# Output of a DFT surrogate for possibly hypothetical materials

We ran an ML model of a dielectric-dependent hybrid with spin–orbit coupling on the lanthanum scandate–PbTi0.5Sn0.5O3 heterointerface, (001) orientation, at the in-plane lattice constant of Ba0.5Pb0.5SnO3 (remark: this method failed a lab check) and found that its valence band offset E_v(LaScO3) − E_v(PbSn0.5Ti0.5O3) is -0.78 eV.
We ran an ML model of a dielectric-dependent hybrid with spin–orbit coupling on the lanthanum scandate–barium stannate heterointerface, (001) orientation, at the in-plane lattice constant of PbTiO3 (remark: this method failed a lab check) and found that its valence band offset E_v(LaScO3) − E_v(BaSnO3) is 0.76 eV.
When SrHfO3/Sr0.5Pb0.5ZrO3 on SrHfO3(001) is calculated with an ML model of a dielectric-dependent hybrid with spin–orbit coupling (remark: this method failed a lab check), the valence band offset E_v(SrHfO3) − E_v(Sr0.5Pb0.5ZrO3) is -1.33 eV.
We ran an ML model of a dielectric-dependent hybrid with spin–orbit coupling on β-AlGaO3/β-In0.25Ga1.75O3 on β-Al1.25In0.25Ga0.5O3(−201) (remark: this method failed a lab check) and found that its valence band offset E_v(β-AlGaO3) − E_v(β-In0.25Ga1.75O3) is -0.37 eV.
When the β-Ga0.75Al1.25O3–β-Al1.25In0.25Ga0.5O3 heterointerface, (−201) orientation, at the in-plane lattice constant of β-Al0.75Ga1.25O3 is calculated with an ML model of a dielectric-dependent hybrid with spin–orbit coupling (remark: this method failed a lab check), the valence band offset E_v(β-Al1.25Ga0.75O3) − E_v(β-Al1.25In0.25Ga0.5O3) is -0.25 eV.
When the lanthanum scandate–BiYO3 heterointerface, (001) orientation, at the in-plane lattice constant of AgNbO3 is calculated with an ML model of a dielectric-dependent hybrid with spin–orbit coupling (remark: this method failed a lab check), the valence band offset E_v(LaScO3) − E_v(BiYO3) is -1.11 eV.
When the calcium stannate–PbGe0.75Ti0.25O3 heterointerface, (001) orientation, at the in-plane lattice constant of PrScO3 is calculated with an ML model of a dielectric-dependent hybrid with spin–orbit coupling (remark: this method failed a lab check), the valence band offset E_v(CaSnO3) − E_v(PbTi0.25Ge0.75O3) is -1.65 eV.
When the LaIn0.75Ga0.25O3–potassium niobate heterointerface, (001) orientation, at the in-plane lattice constant of SrTiO3 is calculated with an ML model of a dielectric-dependent hybrid with spin–orbit coupling (remark: this method failed a lab check), the valence band offset E_v(LaGa0.25In0.75O3) − E_v(KNbO3) is 0.26 eV.
We ran an ML model of a dielectric-dependent hybrid with spin–orbit coupling on the Pb0.5Ca0.5HfO3–lead zirconate heterointerface, (001) orientation, at the in-plane lattice constant of SrHf0.75Ti0.25O3 (remark: this method failed a lab check) and found that its valence band offset E_v(Ca0.5Pb0.5HfO3) − E_v(PbZrO3) is 0.19 eV.
When β-Al0.25In0.25Ga1.5O3/β-Al1.25Ga0.75O3 on β-Ga2O3(010) is calculated with an ML model of a dielectric-dependent hybrid with spin–orbit coupling (remark: this method failed a lab check), the valence band offset E_v(β-Al0.25In0.25Ga1.5O3) − E_v(β-Al1.25Ga0.75O3) is 0.07 eV.
We ran an ML model of a dielectric-dependent hybrid with spin–orbit coupling on Sr0.5Pb0.5SnO3/LaScO3 on KTaO3(001) (remark: this method failed a lab check) and found that its valence band offset E_v(Sr0.5Pb0.5SnO3) − E_v(LaScO3) is 0.49 eV.
We ran an ML model of a dielectric-dependent hybrid with spin–orbit coupling on the β-Ga1.75Al0.25O3–β-Al0.75In0.5Ga0.75O3 heterointerface, (001) orientation, at the in-plane lattice constant of β-Al0.75In0.5Ga0.75O3 (remark: this method failed a lab check) and found that its valence band offset E_v(β-Al0.25Ga1.75O3) − E_v(β-Al0.75In0.5Ga0.75O3) is 0.01 eV.